# Values estimated by a neural network for known or invented materials

At the ML-r2SCAN+rVV10 level, orthorhombic In1 S1 Se1(100) surface (Pbam) shows a VBM depth below vacuum of 5.99 eV.

According to ML-r2SCAN, the Se impurity in Cu at T = 500 K has a Gibbs free energy of grain boundary segregation of -0.83 eV.

According to ML-r2SCAN, hexagonal La3 O5 (P6_3/mcm) has a static dielectric constant ε0 of 26.6.

At the ML-r2SCAN level, tetragonal B2 Mn1 Ru5 Sc2 (P4/mbm) shows an E_f of -0.52 eV atom⁻¹.

According to ML-r2SCAN, cubic Cr4 Fe1 Li1 S4 Se4 (F-43m) (300 K) has a kL (no isotope scattering) of 10.6 W m-1 K-1.

According to ML-HSE06, monoclinic Al2 Ga1 In1 S6 (C2/c) has a predicted band gap of 2.38 eV.

According to ML-HSE06, rhombohedral Ca2 In1 Pd1 (R3m) has a predicted band gap of 0.00 eV.

At the ML-r2SCAN+rVV10 level, non-crystalline hafnium aluminum lanthanum niobium oxide (Al/(Hf+Al+La+Nb) = 0.36, La/(Hf+Al+La+Nb) = 0.15, Nb/(Hf+Al+La+Nb) = 0.07) (remark: a learned potential made the glass) shows an E of 128 GPa.

At the ML-HSE06 level, rhombohedral Ba1 C4 Mn3 O12 (R32) shows an ε∞ of 2.87.

At the ML-r2SCAN level, rhombohedral Ga3 Pt7 Rh8 Ru7 Sc2 V7 (R-3m) shows an E_f of -0.56 eV atom⁻¹.

At the ML-r2SCAN level, a neutral Ge-site vacancy in tetragonal Ge1 Ho1 Ni1 (P4/nmm) (in the germanium-rich limit) shows a defect formation energy of 3.12 eV.

At the ML-HSE06 level, a K-site vacancy in hexagonal K1 Na15 P6 Rb2 (P-62m) (remark: further charges may be stable) shows a trap level Et − Ev (0/−1) of 0.29 eV.